All values below are estimates from a machine-learned model of what the named method would give, not calculations or measurements. Some random noise has been added.

With exchange and correlation described by estimated r2SCAN+rVV10, the relaxed work of separation for Pb(111)/CaMoO4(112) (scheelite structure) with 10.1 atoms/nm² of F between film and substrate (remark: this method failed a lab check: a work of adhesion's change between two substrates) is 1.1 J/m2.
Estimated binding energy (energy released when two neutral defects form a neutral pair) for Fe substituting for Si and Fe at a site normally held by Si in adjacent positions in the SiGe lattice (estimated HSE06): 0.7 eV.
Within estimated HSE06, the defect-defect binding energy for a complex of one vanadium atom in place of a host Si atom and a single Cu interstitial at nearest-neighbour separation in 3C-SiC (remark: all defects neutral) comes to 0.8 eV.
For Na at an interstitial site as a nearest neighbour of the Na interstitial in β-Ga2O3, we find the estimated HSE06 pair binding strength (energy by which the neutral pair lies below its separate neutral constituents) to be 1.1 eV.
Within estimated r2SCAN+rVV10, the relaxed interfacial work of separation for the Ag(111)/α-MoB-type MoB(110) interface after the addition of 8.9e14 H atoms per square centimetre (remark: this method has passed no lab check, and failed one on pairs that react) comes to 1.5 J/m2.
Property: solute segregation energy (energy with the dopant at its preferred interface site less that with it in the semiconductor); system: W at an interstitial site at the buried interface of ZrSi2-covered Ge(111) (remark: an idealized interface); estimated r2SCAN value: about -2.8 eV.
Next is Al on a host lattice site where Rh2Ge meets Ge(111) (remark: an idealized interface), where estimated r2SCAN puts the minimum segregation energy (interface minus semiconductor interior, at the most favourable site) at about -0.66 eV.
When LaB6 on Si(111) with interstitial Nb at the interface (remark: an idealized interface) is treated with estimated r2SCAN, the interfacial segregation energy (energy at the preferred interface site, taking the semiconductor interior as zero) is about -1.4 eV.
The estimated HSE06 prediction for the pair binding energy (energy of the isolated neutral defects minus that of the neutral pair) of an interstitial Cu atom with Cr substituting for Ge as its nearest neighbour in SiGe is 2.23 eV.
[estimated HSE06] The sequential binding energy (energy with which the preformed neutral cluster holds one further neutral interstitial) for a complex of one vacancy and one Te on adjoining lattice sites in germanium after capturing a single Ag interstitial is 3.2 eV.
This section concerns a film of V(110) on fluorite-type PbF2(111) with Mg at 1/2 monolayer coverage at the interface (remark: not checked against measurements), whose work of adhesion (energy per area to part the interface into relaxed surfaces, leaving the impurity where the energy is lower) in estimated r2SCAN is about 1.40 J/m2.
System: a film of Tl(0001) on Ti-ended 211 MAX-type Ti2AlC(0001) with 0.71 ML of Cl at the interface (remark: not checked against measurements); functional: estimated r2SCAN; interfacial work of separation (both surfaces relaxed, impurity retained by the one that binds it more strongly): about 0.23 J/m².
For a single W interstitial in the interfacial region of La/Si(111) (remark: an idealized interface), the segregation energy (final minus initial energy as the dopant leaves the semiconductor interior for the best interface site) at the estimated r2SCAN level of theory is -2.6 eV.
For the first-neighbour pair formed by Mo on the Ga sublattice and a single Sb atom replacing As in zinc-blende GaAs, estimated HSE06 gives the binding energy (cost of moving the two defects far apart, all species neutral) as 0.0 eV.
